Estimated by a model fitted to DFT

1. 4H-SiC [#186], tellurium–chlorine defect pair (Te(C)–Cl(C)): estimated HSE06 binding energy (positive if they attract) (between neutral defects) 0.48 eV
2. ZrSiO4 [#141], diffusion of interstitial iodine, zircon-type, 1+ charge state: ML-r²SCAN migration barrier 0.28 eV
3. hafnon (HfSiO4), nitrogen–beryllium defect pair (N(O)–Be(Hf)): ML-estimated HSE06 (remark: shallow levels aren't counted) transition level above valence band (0/-1) 2.38 eV
4. GaP [#216], diffusion of interstitial molybdenum, zinc-blende, 2+ charge state: ML-estimated HSE06 migration barrier 1.33 eV
5. cubic InP [#216], yttrium–tungsten defect pair (Y(In)–W(In)): ML-estimated HSE06 (remark: shallow levels aren't counted) transition level above valence band (+3/+2) 0.35 eV
6. C [Fd-3m], Ga on C's site next to S on C's site: surrogate HSE06 binding energy (positive if they attract) (Ga_C(-1) + S_C(0) → Ga_C–S_C(-1)) 0.54 eV
7. 2H-WS2 [P63/mmc], P on S's site next to interstitial Be: ML-predicted HSE06 binding energy (positive if they attract) (P_S(-1) + Be_i(+2) → P_S–Be_i(+1)) 1.71 eV
8. hexagonal GaN, rhenium–oxygen defect pair (Re(Ga)–O(N)): surrogate HSE06 binding energy (positive if they attract) (Fermi level at mid-gap) -0.56 eV
9. GaSb [#216], diffusion of interstitial germanium, zinc-blende, neutral charge state: ML-predicted r²SCAN migration barrier 0.62 eV
10. InGaZnO4 [#10], silicon–niobium defect pair (Si(In)–Nb(Ga)), ordered alloy: estimated HSE06 binding energy (positive if they attract) (Nb_Ga(+2) + Si_In(+1) → Nb_Ga–Si_In(+3)) -0.28 eV
11. rutile GeO2, hydrogen–chlorine defect pair (H(i)–Cl(i)): surrogate HSE06 binding energy (positive if they attract) (Fermi level at the conduction band's bottom) 1.22 eV
12. monoclinic HfO2 [#14], tungsten–carbon defect pair (W(Hf)–C(O)): surrogate HSE06 binding energy (positive if they attract) (between neutral defects) 3.41 eV
13. theta-Al2O3, sulfur–fluorine defect pair (S(O)–F(O)): surrogate HSE06 binding energy (positive if they attract) (F_O(+1) + S_O(0) → F_O–S_O(+1)) 0.27 eV
14. m-ZrO2, tungsten–tin defect pair (W(Zr)–Sn(Zr)): ML-HSE06 binding energy (positive if they attract) (Sn_Zr(-2) + W_Zr(-1) → Sn_Zr–W_Zr(-3)) -0.25 eV
15. TiC [#225], diffusion of the Ta(C)-V(C) complex, rock-salt: surrogate r²SCAN migration barrier 5.13 eV
16. zinc-blende GaAs [F-43m], Cd on Ga's site next to N on As's site: estimated HSE06 binding energy (positive if they attract) (Cd_Ga(-1) + N_As(0) → Cd_Ga–N_As(-1)) 0.49 eV
17. HfZrO4 [#7], selenium–lanthanum defect pair (Se(O)–La(Zr)), ordered alloy: ML-estimated HSE06 binding energy (positive if they attract) (Fermi level at mid-gap) 0.24 eV
18. SiGe [F-43m], Cr migration by the interstitial mechanism, ordered zinc-blende, charge 0: estimated HSE06 migration barrier 0.76 eV
19. wurtzite AlN, zinc–barium defect pair (Zn(Al)–Ba(Al)): ML-HSE06 (remark: shallow levels aren't counted) transition level above valence band (0/-1) 1.46 eV
20. CoSi2 [Fm-3m], Sr migration by the vacancy mechanism, fluorite-type, on Si's site, paired with a vacancy of Si: estimated r²SCAN migration barrier 2.35 eV
21. alpha-quartz SiO2, scandium–carbon defect pair (Sc(Si)–C(O)): ML-estimated HSE06 binding energy (positive if they attract) (C_O(-2) + Sc_Si(-1) → C_O–Sc_Si(-3)) -1.32 eV
22. bixbyite In2O3 [Ia-3], As on In's site next to As on In's site: ML-HSE06 (remark: shallow levels aren't counted) transition level above valence band (+4/+2) 1.55 eV
23. Y2O3 [Ia-3], B migration by the interstitial mechanism, bixbyite, charge -1: estimated HSE06 migration barrier 1.94 eV
24. diamond cubic Si [#227], manganese–zinc defect pair (Mn(i)–Zn(Si)): ML-HSE06 binding energy (positive if they attract) (Zn_Si(-1) + Mn_i(+2) → Zn_Si–Mn_i(+1)) 2.03 eV